Machine-learning estimates, not calculations

1. tetragonal SrTiO3 [I4/mcm], Cd on Sr's site next to Sr on Ti's site: ML-predicted HSE (remark: shallow levels aren't counted) double donor level (+2/+1) above E_v 0.52 eV
2. rutile TiO2 [P42/mnm], Si on O's site next to a vacancy of O: ML-HSE (remark: shallow levels aren't counted) double donor level (+2/+1) above E_v 2.77 eV
3. α-quartz SiO2 [P3221], Na on Si's site next to a vacancy of O: ML-HSE (remark: shallow levels aren't counted) transition level (+1/-1) above E_v 2.76 eV
4. rutile SnO₂ [#136], Sn-site Mg neighboring O-site N (Mg_Sn–N_O): ML-estimated HSE (remark: shallow levels aren't counted) triple donor level (+3/+2) above E_v 1.23 eV
5. cubic diamond (C), substitutional N impurity neighboring a substitutional O impurity (N_C–O_C): estimated HSE (remark: shallow levels aren't counted) donor level (+1/0) above E_v 2.21 eV
6. zinc-blende AlAs, Al-site In neighboring a Mn interstitial defect (In_Al–Mnᵢ): surrogate HSE (remark: shallow levels aren't counted) double donor level (+2/+1) above E_v 0.48 eV
7. bromellite (BeO), Be-site Li neighboring a vanadium interstitial defect: ML-estimated HSE (remark: shallow levels aren't counted) acceptor level (0/-1) above E_v 7.75 eV
8. HfO₂ [#29], Hf-site Ag neighboring Hf-site Ti (Ag_Hf–Ti_Hf): surrogate HSE (remark: shallow levels aren't counted) acceptor level (0/-1) above E_v 0.89 eV
9. Cu₂O [#224], Cu-site Al neighboring a N interstitial defect (Al_Cu–Nᵢ): ML-HSE (remark: shallow levels aren't counted) donor level (+1/0) above E_v 1.43 eV
10. ZrSiO₄ [#141], Zr-site Sn neighboring a H interstitial defect (Sn_Zr–Hᵢ): surrogate HSE (remark: shallow levels aren't counted) transition level (+1/-1) above E_v 4.28 eV
11. diamond cubic Si [#227], substitutional Ag impurity neighboring a substitutional C impurity (Ag_Si–C_Si): estimated HSE (remark: shallow levels aren't counted) acceptor level (0/-1) above E_v 0.65 eV
12. InGaZnO4 [P2/m], Ag on Ga's site next to interstitial Be, an ordered alloy: ML-predicted HSE (remark: shallow levels aren't counted) double donor level (+2/+1) above E_v 0.03 eV
13. rhombohedral LaAlO₃, La-site In neighboring Al-site Mg (In_La–Mg_Al): estimated HSE (remark: shallow levels aren't counted) donor level (+1/0) above E_v 0.36 eV
14. hexagonal BN, B-site Si neighboring B-site Sr (Si_B–Sr_B): surrogate HSE (remark: shallow levels aren't counted) double donor level (+2/+1) above E_v 0.62 eV
15. β-Ga₂O₃ [#12], Ga-site Mo neighboring a Li interstitial defect (Mo_Ga–Liᵢ): estimated HSE (remark: shallow levels aren't counted) double donor level (+2/+1) above E_v 2.72 eV
16. zinc-blende GaAs [#216], Ga-on-As antisite defect neighboring Ga-site Nb (Ga_As–Nb_Ga): estimated HSE (remark: shallow levels aren't counted) double acceptor level (-1/-2) above E_v 1.29 eV
17. diamond-cubic Ge [#227], substitutional Bi impurity neighboring a single vacancy (Bi_Ge–V_Ge): ML-estimated HSE (remark: shallow levels aren't counted) acceptor level (0/-1) above E_v 0.18 eV
18. fluorite CaF₂, F-site N neighboring a Ni interstitial defect (N_F–Niᵢ): surrogate HSE (remark: shallow levels aren't counted) transition level (+4/+3) above E_v 1.13 eV
19. cubic BAs [F-43m], Ti on B's site next to interstitial O: surrogate HSE (remark: shallow levels aren't counted) donor level (+1/0) above E_v 1.1 eV
20. 3C-SiC, Si-site H neighboring a Na interstitial defect (H_Si–Naᵢ): surrogate HSE (remark: shallow levels aren't counted) acceptor level (0/-1) above E_v 2 eV
21. wurtzite GaN, Ga-site Cd neighboring a Ni interstitial defect (Cd_Ga–Niᵢ): ML-HSE (remark: shallow levels aren't counted) acceptor level (0/-1) above E_v 2.4 eV
22. rock-salt MgO, O-site S neighboring Mg-site Sc (S_O–Sc_Mg): surrogate HSE (remark: shallow levels aren't counted) donor level (+1/0) above E_v 6.07 eV
23. HfZrO4 [Pc], Sc on Zr's site next to Ta on Hf's site, an ordered alloy: ML-predicted HSE (remark: shallow levels aren't counted) transition level (-1/-4) above E_v 5.23 eV
24. alpha-Al₂O₃, O-site Cl neighboring a C interstitial defect (Cl_O–Cᵢ): ML-estimated HSE (remark: shallow levels aren't counted) transition level (-1/-3) above E_v 8.02 eV
25. alpha-quartz GeO2 [P3121], Fe on Ge's site next to Si on O's site: ML-estimated HSE (remark: shallow levels aren't counted) acceptor level (0/-1) above E_v 3.91 eV
26. beta-Si₃N₄ [#176], Si-site Na neighboring a K interstitial defect (Na_Si–Kᵢ): surrogate HSE (remark: shallow levels aren't counted) donor level (+1/0) above E_v 0.43 eV
27. m-ZrO₂, O-site P neighboring a Cl interstitial defect (P_O–Clᵢ): ML-HSE (remark: shallow levels aren't counted) transition level (+4/+2) above E_v 2.34 eV
28. cubic CeO₂, Ce-site Mo neighboring a Cu interstitial defect (Mo_Ce–Cuᵢ): ML-HSE (remark: shallow levels aren't counted) double acceptor level (-1/-2) above E_v 3.48 eV
29. zinc-blende GaP, C interstitial defect neighboring a Li interstitial defect (Cᵢ–Liᵢ): ML-estimated HSE (remark: shallow levels aren't counted) acceptor level (0/-1) above E_v 1.22 eV
30. hafnon (HfSiO₄), Hf-site Mo neighboring a vanadium interstitial defect: ML-HSE (remark: shallow levels aren't counted) triple donor level (+3/+2) above E_v 2.38 eV
31. hexagonal La2O3 [P-3m1], Ca on La's site next to interstitial H: ML-estimated HSE (remark: shallow levels aren't counted) transition level (0/-2) above E_v 3.56 eV
32. 2H-MoS₂, Mo-site Li neighboring a Ni interstitial defect (Li_Mo–Niᵢ): ML-HSE (remark: shallow levels aren't counted) acceptor level (0/-1) above E_v 0.29 eV